However they are worded, all statements below give machine-learned estimates of the named method's results, not calculations or measurements. Some random noise has been added.

The surrogate HSE06 prediction for the pair binding energy (isolated defects minus complex) for neutral pair from neutral constituents of interstitial Nb next to interstitial vanadium in 2H-WSe2 (P63/mmc) is 2.9 eV.
Density functional theory with surrogate r2SCAN puts the interfacial work of separation (both surfaces relaxed, impurity retained by the one that binds it more strongly) for the Ga(010)/AlF₃(101̄0) junction incorporating C at 5.8 atoms per nm² (remark: not checked against measurements) at 0.1 J m-2.
Estimated binding energy (positive if they attract) (between neutral defects) for a pair made of Pd in an interstitial position and W in an interstitial position (Pd_i–W_i) in zinc-blende gallium(III) phosphide (surrogate HSE06): 0.7 eV.
The surrogate HSE06 result for the Eb for neutral pair from neutral constituents (isolated defects minus complex) of the complex formed by a vanadium substitutional and an interstitial zirconium atom in diamond-cubic Ge (Fd-3m, #227) is 2.31 eV.
For a Cl dopant on a Te site neighboring a C dopant on a Te site in cubic ZnTe (F-43m, cubic), the E_bind (neutral pair from neutral constituents, positive = bound) at the surrogate HSE06 level of theory is 1.8 eV.
Estimated relaxed work of separation for Bi(0001)/Mo-terminated SrMoO₃(001) with H at a dose of 1.0e15 cm^-2 between film and substrate (remark: not checked against measurements) (surrogate r2SCAN): about 0.03 J m-2.
Surrogate r2SCAN predicts the segregation energy (dopant energy at the best interface site minus that inside the semiconductor) for the TiPt₃/Si(110) interface with Nb at an interstitial site (remark: an idealized interface) to be -2.1 eV.
For a vacancy of O next to interstitial Cu in HfO2 (Pca21), the binding energy E_b (neutral defects, energy released on pairing) expected from surrogate HSE06 is 1.77 eV.
This section concerns Nb(110) in contact with Si-terminated La₂SiO₅(010) across an interface containing a sheet density of 6.5e14 C atoms per cm² (remark: this method failed a lab check: a work of adhesion's change between two substrates), whose relaxed work of adhesion in surrogate r2SCAN+rVV10 is about 1.5 J m-2.
The short answer is that the surrogate r2SCAN+rVV10 interfacial work of separation (both surfaces relaxed, impurity retained by the one that binds it more strongly) for an interface holding F at an areal density of 13.6 nm^-2 between Ni(001) and Nb₂O₅(110) (remark: this method failed a lab check: a work of adhesion's change between two substrates) is 0.7 J m-2.
The short answer is that the surrogate r2SCAN segregation energy (dopant energy at the best interface site minus that inside the semiconductor) for NiB on Si(110) with a single Ta interstitial at the interface (remark: an idealized interface) is -2.08 eV.
